Estimates from a network trained on simulations for real and hypothetical materials (not first-principles results):

Task: estimate the ML-r2SCAN+rVV10 with HSE06 band edges result for orthorhombic InS(100) on tetragonal TiS$_2$(101).
Answer: valence offset (film less substrate) -0.57 eV

Task: estimate the ML-r2SCAN+rVV10 with HSE06 band edges result for P21/m TiS3(001) on R-3c AlF3(10-14).
Answer: valence offset (film less substrate) 6.91 eV

Task: estimate the ML-r2SCAN+rVV10 with HSE06 band edges result for cubic PbTiO$_3$(100) on tetragonal CuAlTe$_2$(001).
Answer: valence offset (film less substrate) 0.15 eV

Task: estimate the ML-r2SCAN+rVV10 with HSE06 band edges result for Fd-3m Si(100) on P-43m Cu3NbSe4(110).
Answer: valence offset (film less substrate) 0.80 eV

Q: What does ML-r2SCAN+rVV10 with HSE06 band edges give for Pm-3m CsPbCl3(100) on I-42d CdSnP2(100)?
A: The valence offset (film less substrate) is 0.17 eV.

Task: estimate the ML-r2SCAN+rVV10 with HSE06 band edges result for cubic RbGeI$_3$(110) on cubic YN(100).
Answer: valence offset (film less substrate) -0.02 eV

Task: estimate the ML-r2SCAN+rVV10 with HSE06 band edges result for monoclinic Ca$_3$WO$_6$(10$\bar{1}$) on trigonal AlPO$_4$(10$\bar{1}$0).
Answer: valence offset (film less substrate) 2.57 eV

Q: What does ML-r2SCAN+rVV10 with HSE06 band edges give for monoclinic HfSe$_3$(001) on cubic SrSnO$_3$(110), fit 2?
A: The valence offset (film less substrate) is 1.80 eV.

Q: What does ML-r2SCAN+rVV10 with HSE06 band edges give for cubic MgO(100) on tetragonal BaO$_2$(001)?
A: The valence offset (film less substrate) is -0.53 eV.

Q: What does ML-r2SCAN+rVV10 with HSE06 band edges give for I4/mmm Ba4Sb2O(001) on P-1 In4Sn3O12(001), fit 2?
A: The valence offset (film less substrate) is 3.41 eV.

Task: estimate the ML-r2SCAN+rVV10 with HSE06 band edges result for P63/mmc Al5C3N(0001) on R-3m Ca2PI(10-14), fit 2.
Answer: valence offset (film less substrate) -0.38 eV

Task: estimate the ML-r2SCAN+rVV10 with HSE06 band edges result for orthorhombic BeSiN$_2$(010) on tetragonal SnO$_2$(100).
Answer: valence offset (film less substrate) 1.02 eV

Q: What does ML-r2SCAN+rVV10 with HSE06 band edges give for Pmc21 ScAlN2(110) [wurtzite (10-10)] on P21/c La2SiO5(100)?
A: The valence offset (film less substrate) is 1.93 eV.

Task: estimate the ML-r2SCAN+rVV10 with HSE06 band edges result for hexagonal AlN(11$\bar{2}$0) on orthorhombic Cs$_2$P$_3$(111).
Answer: valence offset (film less substrate) -2.93 eV

Task: estimate the ML-r2SCAN+rVV10 with HSE06 band edges result for orthorhombic Y$_3$TaO$_7$(100) on hexagonal MoS$_2$(0001).
Answer: valence offset (film less substrate) -0.25 eV

Q: What does ML-r2SCAN+rVV10 with HSE06 band edges give for CrYAs$_2$(112) [P$\bar{4}$m2] [zincblende (110)] on monoclinic PbTi$_3$O$_7$(001)?
A: The valence offset (film less substrate) is 2.17 eV.